These calculated values have been blurred a little, so none is exact

| Formula | System | Method | Result |
|---|---|---|---|
| β-Ga2O3 | first-neighbour pair formed by the F_O substitutional defect and the Ca-on-Ga substitution | approximate HSE06 | charge transition level (+1/0) below the conduction band minimum 3.81 eV |
| hafnon (HfSiO4) | interstitial H | approximate HSE06 | +1/-1 thermodynamic level below the CBM 2.51 eV |
| wurtzite ZnO | Mg replacing a Zn atom next to the Zn vacancy | approximate HSE06 | ε(+1/0) measured down from the conduction band edge 1.8 eV |
| bulk 2H-WS2 | vacant W site paired with a H interstitial | approximate HSE06 | ε(0/-1) measured down from the conduction band edge 1 eV |